# Output of a DFT surrogate for materials that may not exist (not calculations)

ML-HSE06 run on Ca2ZnHgSe2S2 (I-42m) finished: predicted VBM–CBM gap = 2.2 eV
ML-HSE06 run on Ru2Tc(NH3)10Br10 (C2/m) finished: predicted VBM–CBM gap = 2.2 eV
ML-HSE06 run on Ag3VSeS3 (Cm) finished: predicted VBM–CBM gap = 1.5 eV
ML-G0W0 with spin-orbit coupling run on YSc2B5Se12 (P21/m) finished: predicted VBM–CBM gap = 2.4 eV
ML-G0W0 with spin-orbit coupling run on BeB2S6 (I-4) finished: predicted VBM–CBM gap = 3.3 eV
ML-HSE06 run on C30H15IN9 (P1) finished: predicted VBM–CBM gap = 0.5 eV
ML-HSE06+D3 run on N2H8ThW6S20Cl14 (P-1) finished: predicted VBM–CBM gap = 2.6 eV
an ML model of an optimally tuned hybrid with spin-orbit coupling run on Na2BeO2 (sodium beryllate) (P-1) finished: predicted VBM–CBM gap = 6.8 eV
ML-HSE06 run on RuS3Cl8 (P-1) finished: predicted VBM–CBM gap = 2.8 eV
ML-HSE06 run on In7CuW7Se15S7 (C2) finished: predicted VBM–CBM gap = 1.1 eV
ML-HSE06 run on C44H26 (P-1) finished: predicted VBM–CBM gap = 1.7 eV
ML-HSE06 run on RbB3O5 (C2/c) finished: predicted VBM–CBM gap = 7.5 eV
ML-HSE06 run on K2ZrCdSeS4 (P1) finished: predicted VBM–CBM gap = 2.1 eV
ML-HSE06 run on CH (P-3m1) finished: predicted VBM–CBM gap = 4.6 eV
ML-HSE06 run on Ra3Sr3NbO8 (R-3m) finished: predicted VBM–CBM gap = 0.2 eV
ML-HSE06 run on BaCr2Te4 (P21/m) finished: predicted VBM–CBM gap = 0.4 eV